ML-r2SCAN gives KLiMoO4 (Cc) (temp. 300 K) an off-diagonal contribution to lattice thermal conductivity in percent of 32. ML-r²SCAN+rVV10 predicts that LaGaH (Pmmn) has a volume-normalized absorption cross section of a small nanosphere in water (400–700 nm) of 17 μm²/μm³. ML-r2SCAN predicts that As2SbO2 (I4/mmm) has a D(EF) of 0.20 per eV per atom. ML-r2SCAN predicts that C14H8N2Se (P2_1) has a largest ωLO among the polar modes of 3249 1/cm. ML-r2SCAN predicts that RbCo2O2 (I4/mmm) has a magnetization of 0.00 T. ML-r2SCAN gives Sr2RhPdNi4 (Amm2) a −ε′/ε″ (633 nm) of 0.3. ML-r²SCAN+rVV10 predicts that the (010) surface of Cs2AuSb (Cmcm) has a predicted band gap at the surface of 1.0 eV. ML-r2SCAN predicts that NH4CsCl2 (I41/amd) has an effective mass of holes in the a–b plane of 6 m0. ML-r²SCAN with HSE06 band edges gives an O vacancy defect in Ba2ScHO3 (P4/nmm) (in the growth regime where the defect forms most readily) (remark: further charges may be stable) a defect formation energy at the valence band maximum (q = -1) of 5.3 eV. ML-r2SCAN gives LiBTeS (C2/c) a crystallographic density Dx of 3.7 g/cm^3. ML-r2SCAN predicts that Cu9Ti2O6(In2O5)2(InO3)2 (P-1) has a predicted aV (lowest direct gap) of -0.2 eV. ML-r²SCAN + spin-orbit coupling predicts that LiZnNbO4 (P4322) has a valence-band linear Rashba/Dresselhaus spin-splitting coefficient of 0.069 eV Å. ML-r²SCAN+rVV10 gives Co(0001)/Ti-terminated PbTiO3(100) a separation between the metal and substrate slabs of 1.9 Å. ML-r²SCAN+rVV10 predicts that YAu4SnSb2 (P4/mmm) has an energy of the lowest plasmon mode of 12 eV. ML-r2SCAN predicts that Sc4Ir2Pt (R-3m) has a Poisson ratio (ν) of 0.32. ML-r2SCAN gives Ba2Pt2BiRh3 (Cm) a universal elastic anisotropy index of 0.7. ML-r2SCAN predicts that Fe2Ni4B2Ir (Pm) has a daylight transmission at 10 nm thickness of 19 %. ML-r2SCAN predicts that BaTm2ZnO5 (Pnma) (at 300 K) has a heat-capacity-weighted anharmonic linewidth-to-frequency ratio in percent of 2.7. ML-r²SCAN+rVV10 with HSE06 band edges gives a Se antisite on the Hg site in Hg2SiSe4 (P-42m) (in the growth regime where the defect forms most readily) (remark: further charges may be stable) a defect formation energy at the valence band maximum (q = -1) of 2.5 eV. ML-r²SCAN, against HSE06's band edges predicts that interstitial F in Si2(CN2)N2 (Aea2) has a deepest defect energy level (above the VBM or below the CBM, whichever is closer) of 1.6 eV. ML-r2SCAN predicts that Li2MgF4 (R-3m) has a Poisson ratio (ν) of 0.30. ML-r²SCAN+U gives GeAmSbO6 (P4_2nm) a maximum phonon gap of 30 1/cm. ML-r²SCAN+rVV10 predicts that P42/mnm ZnSb2O6(100) on P4/nmm TmOI(001) has a potential step due to the interface dipole of 0.5 eV. ML-r2SCAN gives V4In2Ga (P3m1) a lowest free-carrier plasma energy of 1.3 eV. ML-r2SCAN predicts that NbRu6Ta5 (Immm) has an elastic stiffness C13 of 209 GPa. ML-r²SCAN+rVV10 predicts that MoPd2F8 (C2/m) has an average sound speed v_avg of 1.9 km s⁻¹. ML-r2SCAN predicts that BiZnF5 (I-4m2) has an elastic stiffness C13 of 55 GPa. ML-r²SCAN+rVV10 and r²SCAN gives AgMg2GaSe4 (I-42m) an energy harvesting figure of merit in the optimum orientation of 0.7 GPa. ML-r²SCAN+U+rVV10 predicts that ZrVCl6 (P-31c) has a crystallographic density Dx of 3.0 g/cm^3. ML-r2SCAN gives MgZrPdCu (F-43m) an unscreened free-carrier plasma energy ħω_p of 4.9 eV. ML-r2SCAN gives LaAu2Al5 (Immm) an average sound speed v_avg of 3.0 km s⁻¹. ML-r²SCAN+rVV10 shifted to the HSE06 gap gives NaAg2YBr6 (R3) an index of refraction at 589 nm for light polarized perpendicular to the c-axis of 2.0.